Values estimated by a neural network for known or invented materials (not first-principles results)

Ta3Co2Ga4 (C2/m) was studied in ML-DFT (r2SCAN), where its reflectance (650 nm) equals 52.0 %.
orthorhombic Nb2B3(010)/cubic Si(100), lattice match 4 was studied in ML-r2SCAN+rVV10, where its interface dipole equals -0.66 eV.